CaMg2BeO4 (space group I-42m) by ML-DD-r²SCANH with spin-orbit coupling => predicted band gap 7.37 eV